Surrogate-model predictions

crystal  theory  remark  result
tetragonal Cu2S (101) with a monoclinic Ni3Sn4 (001) overlayer  ML-r2SCAN+rVV10  this method failed a lab check: work of separation  work per unit area to separate the interface into two free surfaces 1.19 J/m²
B-terminated HfB2 (0001)–Be (0001) interface  ML-r2SCAN+rVV10  this method has passed no lab check, and failed one on pairs that react  reversible work per unit area to separate the interface into two free surfaces 3.88 J/m²
rhombohedral NaScO2 (10-14) with a hexagonal Ru7B3 (10-10) overlayer  ML-r2SCAN+rVV10  this method failed a lab check: work of separation  work per unit area to separate the interface into two free surfaces 1.15 J/m²
hexagonal Hf5Al3N (10-10) with a W (110) [Im-3m] overlayer  ML-r2SCAN+rVV10  -  work per unit area to separate the interface into two free surfaces 5.06 J/m²
tetragonal NbGa3 (112) with a cubic Li (110) overlayer  ML-r2SCAN+rVV10  -  work per unit area to separate the interface into two free surfaces 1.9 J/m²
Au(001) on HfO2(210) (polar orthorhombic hafnia structure)  ML-r2SCAN+rVV10  this method failed a lab check: a work of adhesion's change between two substrates  reversible work per unit area to separate the interface into two free surfaces 0.96 J/m²
Pd-terminated PdCoO2 (0001)–Zr (0001) interface  ML-r2SCAN+rVV10  this method has passed no lab check, and failed one on pairs that react  reversible work per unit area to separate the interface into two free surfaces 5.9 J/m²
tetragonal TaO2 (100) with a cubic ThRh3 (111) overlayer  ML-r2SCAN+rVV10  -  work per unit area to separate the interface into two free surfaces 2.4 J/m²
Im-3m Ra(110) on Pnma ZrGe(010)  ML-r2SCAN+rVV10  -  work per unit area to separate the interface into two free surfaces 1.58 J/m²
hexagonal Hf (10-10) with a hexagonal TaGe2 (10-11) overlayer  ML-r2SCAN+rVV10  -  work per unit area to separate the interface into two free surfaces 3.82 J/m²
R-3c NdAlO3(0001) on Fm-3m HfO2(111)  ML-r2SCAN+rVV10  -  work per unit area to separate the interface into two free surfaces 1.34 J/m²
rhombohedral RbLuS2 (0001) with a hexagonal ScAl3C3 (0001) overlayer  ML-r2SCAN+rVV10  -  work per unit area to separate the interface into two free surfaces 0.22 J/m²
NbO (110)–Ga (010) interface  ML-r2SCAN+rVV10  this method has passed no lab check, and failed one on pairs that react  reversible work per unit area to separate the interface into two free surfaces 2.54 J/m²
cubic YZn (110) with an orthorhombic NiGe (011) overlayer  ML-r2SCAN+rVV10  -  work per unit area to separate the interface into two free surfaces 2.82 J/m²
tetragonal CdZnTe2 (100) [zincblende (110)] with a hexagonal NbB2 (10-11) overlayer  ML-r2SCAN+rVV10  this method failed a lab check: work of separation  work per unit area to separate the interface into two free surfaces 0.93 J/m²
P6/mmm ScB2(10-11) on I4/mmm VNi3(101)  ML-r2SCAN+rVV10  -  work per unit area to separate the interface into two free surfaces 4.52 J/m²
cubic RuSi (100) with an orthorhombic ZrGe (001) overlayer  ML-r2SCAN+rVV10  this method failed a lab check: work of separation  work per unit area to separate the interface into two free surfaces 2.89 J/m²
orthorhombic Ta3I7 (001) with a cubic HfC (100) overlayer  ML-r2SCAN+rVV10  this method failed a lab check: work of separation  work per unit area to separate the interface into two free surfaces 0.4 J/m²
tetragonal BaTe2 (100) with a cubic LaSb (100) overlayer  ML-r2SCAN+rVV10  this method failed a lab check: work of separation  work per unit area to separate the interface into two free surfaces 0.65 J/m²
cubic CsBr (100) with a tetragonal Cu2ZnGeTe4 (001) overlayer  ML-r2SCAN+rVV10  -  work per unit area to separate the interface into two free surfaces 0.3 J/m²
cubic NiAl (110) with a cubic Co2MnSi (111) overlayer  ML-r2SCAN+rVV10  -  work per unit area to separate the interface into two free surfaces 3.35 J/m²
In(101) on Ti-ended Ti2SnC(0001) (211 MAX structure)  ML-r2SCAN+rVV10  this method has passed no lab check, and failed one on pairs that react  reversible work per unit area to separate the interface into two free surfaces 3.13 J/m²
cubic SrHg (100) with a cubic NdPt2 (111) overlayer  ML-r2SCAN+rVV10  -  work per unit area to separate the interface into two free surfaces 2.23 J/m²
rhombohedral Al2O3 (11-23) with a monoclinic Ni3Sn4 (100) overlayer  ML-r2SCAN+rVV10  this method failed a lab check: work of separation  work per unit area to separate the interface into two free surfaces 1.45 J/m²
orthorhombic ZrPtGe (101) with a hexagonal YSi2 (11-20) overlayer  ML-r2SCAN+rVV10  -  work per unit area to separate the interface into two free surfaces 2.45 J/m²
rhombohedral BaB2O4 (11-20) with a tetragonal MnPt (110) overlayer  ML-r2SCAN+rVV10  this method failed a lab check: work of separation  work per unit area to separate the interface into two free surfaces 0.86 J/m²
cubic AlP (110) with a monoclinic Ga4GeO8 (001) overlayer  ML-r2SCAN+rVV10  -  work per unit area to separate the interface into two free surfaces 1.92 J/m²
cubic Al (111) with a cubic Cs (110) overlayer  ML-r2SCAN+rVV10  -  work per unit area to separate the interface into two free surfaces 0.66 J/m²
Pm-3m TmAu(100) on I41md TaAs(103)  ML-r2SCAN+rVV10  -  work per unit area to separate the interface into two free surfaces 2.76 J/m²
orthorhombic ZrSi2 (001) with a cubic NdHg (110) overlayer  ML-r2SCAN+rVV10  -  work per unit area to separate the interface into two free surfaces 2.11 J/m²
cubic KZnF3 (110) with a trigonal Sm2O2Se (01-11) overlayer  ML-r2SCAN+rVV10  -  work per unit area to separate the interface into two free surfaces 0.81 J/m²
cubic LuRh2 (100) with a cubic NdSb (100) overlayer  ML-r2SCAN+rVV10  -  work per unit area to separate the interface into two free surfaces 2.28 J/m²